ML estimates (not calculations):

Y2Lu2CoSnGe3 (Amm2) was studied in ML-r2SCAN, where its stiffness coefficient c66 equals 77.3 GPa.
Within ML-r2SCAN, Ni2Ir2Cu3 (C2/m) is found to have a stiffness coefficient c66 of 114.8 GPa.
GeTeMo2 (Pm, no. 6) was studied in ML-r2SCAN+rVV10, where its stiffness coefficient c66 equals 58.7 GPa.
Within ML-r2SCAN+rVV10, C20H24N2O14Cs2 (P-1, no. 2) is found to have a stiffness coefficient c66 of 6.8 GPa.
SrZnOsGe2 (I-4m2) was studied in ML-r2SCAN, where its stiffness coefficient c66 equals 39.6 GPa.
Within ML-r2SCAN, BaP4Al (C2/m) is found to have a stiffness coefficient c66 of 28.7 GPa.
La6N5O (C2/m, no. 12) was studied in ML-r2SCAN, where its stiffness coefficient c66 equals 68.9 GPa.
Ba2PdZn7 (P-4m2, no. 115) was studied in ML-r2SCAN, where its stiffness coefficient c66 equals 2.3 GPa.
Sr18Ag7Sb6P12 (P42/nmc, no. 137) was studied in ML-r2SCAN+rVV10, where its stiffness coefficient c66 equals 29.5 GPa.
Sc4HfCu5 (P4/mmm, no. 123) was studied in ML-r2SCAN, where its stiffness coefficient c66 equals 53.6 GPa.
Within ML-r2SCAN, Al2CuPd6Rh3 (C2/m, no. 12) is found to have a stiffness coefficient c66 of 87.8 GPa.
Within ML-r2SCAN+U, Li2MnCl4 (Pbam, no. 55) is found to have a stiffness coefficient c66 of 18.3 GPa.
Within ML-r2SCAN, AgRh4Si3 (P4/mmm, no. 123) is found to have a stiffness coefficient c66 of 93.3 GPa.
Sr15Mg6Zn4P20 (C2/m, no. 12) was studied in ML-r2SCAN, where its stiffness coefficient c66 equals 37.8 GPa.
Within ML-r2SCAN, Pd2OCr3 (Pm) is found to have a stiffness coefficient c66 of 60.7 GPa.
Sc3Ta6CoPt2 (I4/mmm) was studied in ML-r2SCAN, where its stiffness coefficient c66 equals 68.9 GPa.